Estimated by a model fitted to DFT

compound, method, remark, work of separation (WoS) [J m⁻²]
RuS2(100)/AgAlS2(101) interface, ML-estimated r2SCAN+rVV10, -, 0.7
Nb5Ge3(110)/Ga7Te10(01-12) interface, ML-estimated r2SCAN+rVV10, this method failed a lab check: work of separation, 2.4